Surrogate-model predictions

ML-predicted HSE06 run on wurtzite GaN, native nitrogen interstitial next to fluorine at the nitrogen position (N_i–F_N) (remark: shallow levels aren't counted) finished: trap level Et − Ev (2+/+) = 0.32 eV